Rough figures, taken from calculations and perturbed at random

Crystal & System & Functional & Migration barrier (within the (0 0 1) plane) [eV] \\
\hline
wurtzite beryllium monoxide & Na_i migration, q = +1 & approximate r2SCAN & 0.8 \\